These calculated values have been blurred a little, so none is exact

monoclinic HfO2, Y substituting for Hf adjacent to Lu substituting for Hf by approximate HSE06 (remark: the host may rearrange around Lu_Hf–Y_Hf(+1)) → +1/0 charge-state transition energy above the VBM 0.05 eV